GdScO3 (Pnma)
functional: ML-r²SCAN
mean linear thermal expansion at 300 K: 7.4 ppm/K

Al6 S15 Si2 Sn1 (Pnnm)
functional: ML-r²SCAN, quasi-harmonic to first order
mean linear thermal expansion at 300 K by r2SCAN: 9.7 10⁻⁶/K

Ca1 O4 Si1 (I4₁/amd)
functional: ML-r²SCAN
mean linear thermal expansion at 300 K: 5.3 ppm/K

Ga3 La7 N2 (Cmmm)
functional: ML-r²SCAN, quasi-harmonic to first order
mean linear thermal expansion at 300 K by r2SCAN: 10.8 10⁻⁶/K

Al2 Co5 Hf1 Mn1 (P4̄m2)
functional: ML-r²SCAN
mean linear thermal expansion at 300 K: 9.6 ppm/K

Pd2TiO6 (P-31m)
functional: ML-r²SCAN, quasi-harmonic to first order
mean linear thermal expansion at 300 K by r2SCAN: 6.6 10⁻⁶/K

As2 Si2 Ti1 V1 (P4mm)
functional: ML-r²SCAN, quasi-harmonic to first order
mean linear thermal expansion at 300 K by r2SCAN: 9.6 10⁻⁶/K

Ga6 Ir1 Mn5 (Immm)
functional: ML-r²SCAN, quasi-harmonic to first order
mean linear thermal expansion at 300 K by r2SCAN: 15.9 10⁻⁶/K